Machine-learning estimates, not calculations

According to estimated r2SCAN+rVV10, Cmmm Nb5B6(010) on Fm-3m NaBr(100) (remark: this method failed a lab check: work of separation) has a work per unit area to separate the interface into two free surfaces of 0.63 J/m^2. At the estimated r2SCAN+rVV10 level, the tetragonal Ti2N (110)/tetragonal SnO2 (110) interface (remark: this method failed a lab check: work of separation) shows a work per unit area to separate the interface into two free surfaces of 4.03 J/m^2.